Approximate values from a learned model (not first-principles results)

1. NaTa4Al2Tl3P2O20 (space group #40): ML-r2SCAN shifted to the HSE06 gap birefringence at long wavelengths 0.03
2. RbLiLaCl5 (space group #15): ML-r2SCAN+rVV10 shifted to the HSE06 gap birefringence at long wavelengths 0.024